Estimated by a model fitted to DFT

monoclinic HfO2, 1NN complex of substitutional N on the O site with Mn substituting for Hf by ML-estimated HSE06 -> energy released by the reaction Mn_Hf(+1) + N_O(+4) → Mn_Hf–N_O(+5) 0.57 eV